Q: What does ML-r2SCAN give for the (110) surface of Ca23MgSn4O32 (Cmmm) (from the bulk band edges)?
A: The ionisation energy is 4.64 eV.

Task: estimate the ML-r2SCAN+rVV10 result for InAl7As8 (P21/c).
Answer: modulus of elasticity in shear 39.5 GPa

Q: What does ML-r2SCAN give for Bi2FeTe5 (P-1)?
A: The incompressibility is 21.0 GPa.

Q: What does ML-r2SCAN give for the (221) Nb4CoAs surface (P4/mcc)?
A: The HCOO adsorption energy (r2SCAN) is -3.55 eV.

Q: What does ML-r2SCAN give for the (100) NbMo2Te3 surface (P2_1/m)?
A: The NH3 adsorption energy (r2SCAN) is -0.45 eV.

Q: What does ML-r2SCAN give for LaVO5 (P21/c)?
A: The m_h* is 6.8 m_e.

Q: What does ML-r2SCAN give for magnesium tungsten oxide (MgWO4) (I4_1/a)?
A: The m_h* is 3.08 m_e.

Task: estimate the ML-HSE06 result for La6Cr2Re2Te7O (C2/m).
Answer: estimated band gap E_g 0.00 eV